{"compound": "magnesium tantalate (MgTa2O6)", "space_group": "Pbcn, #60", "system": "Vac_Mg migration, ion charge: 2, path: the easiest", "method": "ML-HSE06 on a learned potential's paths", "Em [eV]": 1.69}
{"compound": "Fd-3m Si(110) on Fm-3m Xe(111)", "method": "ML-r2SCAN+rVV10 with HSE06 band edges", "valence band offset ΔEv (positive if lower in Xe) [eV]": 2.83}
{"compound": "CdCaGe2As4", "space_group": "I-4, #82", "method": "ML-r2SCANh", "static k value": 15.7}
{"compound": "HgPbPo2", "space_group": "R-3m, #166", "method": "ML-HSE", "estimated band-gap energy [eV]": 0.00}
{"compound": "Ga2Zn3N4", "space_group": "P6_3, #173", "method": "ML-r²SCAN", "me* [m_e]": 0.125}
{"compound": "(110) Al2GaInS6 surface", "space_group": "C2/c, #15", "system": "from the bulk band edges", "method": "ML-HSE", "valence band maximum below the vacuum level [eV]": 7.10}
{"compound": "AlAs1−xPx (x = 0.375)/InxGa1−xAs (x = 0.5) heterojunction, (001) orientation, at the in-plane lattice constant of Ge", "method": "ML-HSE06 with spin–orbit coupling", "remark": "this method failed a lab check", "conduction band offset ΔEc (positive if lower in AlAs0.625P0.375) [eV]": -0.26}
{"compound": "glassy (SiO2)0.837(La2O3)0.163", "method": "ML-r2SCAN with HSE06's shift", "remark": "a learned potential made the glass; this method failed a lab check", "estimated Tauc bandgap Eg [eV]": 6.54}
{"compound": "C10H13O11Pr", "space_group": "P-1, #2", "method": "ML-r2SCAN+rVV10", "mh [m_e]": 8.9}
{"compound": "InAsSe3", "space_group": "C2/m, #12", "system": "H interstitial (H_i), under the most favorable growth conditions for the defect", "method": "ML-r2SCAN+rVV10 with HSE06 band edges", "remark": "further charges may be stable", "energy of defect formation with the Fermi level at the gap centre [eV]": 0.77}
{"compound": "Au24PtAg3Ba48", "space_group": "P-4, #81", "method": "ML-r²SCAN", "shear elastic modulus [GPa]": 8.0}
{"compound": "glassy Ge38Si25Te37 (at.%)", "method": "ML-r2SCAN+rVV10", "remark": "a learned potential made the glass", "energy of formation from the elements [eV atom⁻¹]": 0.11}
{"compound": "NiAl(110)/MgCO3(10−14) (calcite structure) interface", "method": "ML-r2SCAN+rVV10", "remark": "this method failed a lab check", "interfacial work of separation [J/m2]": 0.41}
{"compound": "crystalline MoW on amorphous ZrO2", "method": "ML-r²SCAN", "remark": "a learned potential made the glass; this method failed a lab check", "effective work function [eV]": 3.98}
{"compound": "Cu5In3Br12Cl2", "space_group": "Pbcm, #57", "method": "ML-r2SCAN+rVV10", "remark": "without LO-TO splitting", "highest optical phonon frequency at Γ [cm-1]": 279}
{"compound": "Fe6Ba2O", "space_group": "P21/c", "system": "(010) surface", "method": "ML-r²SCAN", "work function [eV]": 2.47}